Estimated by a model fitted to DFT

## rutile (titanium dioxide), defect pair of a Hf substitutional on Ti and Ni at an interstitial site ($\mathrm{Hf_{Ti}}$–$\mathrm{Ni_{i}}$)
ML-predicted HSE results
pairing energy (neutral defects, positive = bound): 0.02 eV

## C (Fd-3m), B migration by the interstitial mechanism, diamond-cubic, charge 0
ML-r²SCAN results
migration barrier: 1.17 eV

## corundum (alumina), defect pair of a Fe substitutional on Al and a Li substitutional on Al (FeAl–LiAl)
ML-predicted HSE results
pairing energy (neutral defects, positive = bound): 1.25 eV

## alpha-tin monoxide, defect pair of a Ba substitutional on Sn and a C substitutional on Sn (BaSn–CSn)
ML-predicted HSE results
pairing energy (($\mathrm{Ba_{Sn}}$–$\mathrm{C_{Sn}}$)$^{2+}$ formed from $\mathrm{Ba_{Sn}}^{0}$ + $\mathrm{C_{Sn}}^{2+}$, positive = bound): 0.77 eV

## α-quartz silica (P3$_2$21), defect pair of a Ca substitutional on Si and Li at an interstitial site ($\mathrm{Ca_{Si}}$–$\mathrm{Li_{i}}$)
ML-HSE results
pairing energy (($\mathrm{Ca_{Si}}$–$\mathrm{Li_{i}}$)$^{1-}$ formed from $\mathrm{Ca_{Si}}^{2-}$ + $\mathrm{Li_{i}}^{1+}$, positive = bound): 2.81 eV

## magnesium oxide (MgO), vacancy-mediated As diffusion on the Mg sublattice, -1 charge state
ML-HSE results
migration barrier: 2.42 eV

## Si (Fd-3m), Zn migration by the vacancy mechanism, diamond-cubic, on Si's site, paired with a vacancy of Si, charge +1
surrogate r²SCAN results
migration barrier: 1.29 eV

## beryllium oxide (BeO) (P6$_3$mc), interstitial As ($\mathrm{As_{i}}$) diffusion, wurtzite, +3 charge state
ML-r²SCAN results
migration barrier: 2.22 eV

## aluminum nitride (AlN), defect pair of a Zr substitutional on Al and Na at an interstitial site ($\mathrm{Zr_{Al}}$–$\mathrm{Na_{i}}$)
ML-estimated HSE results
remark: shallow levels aren't counted
charge-state transition level (0/1-) referenced to the VBM: 5.33 eV

## hafnium oxide (HfO$_2$) (P2$_1$/c), interstitial Si ($\mathrm{Si_{i}}$) diffusion, monoclinic, -2 charge state
estimated HSE results
migration barrier: 2.04 eV

## monoclinic ZrO2 (P21/c), interstitial Co next to interstitial Fe
ML-HSE results
pairing energy (neutral defects, positive = bound): 0.36 eV

## alpha-quartz germanium dioxide (P3$_1$21), defect pair of a P substitutional on Ge and vanadium at an interstitial site
ML-predicted HSE results
remark: shallow levels aren't counted
charge-state transition level (3+/2+) referenced to the VBM: 2.48 eV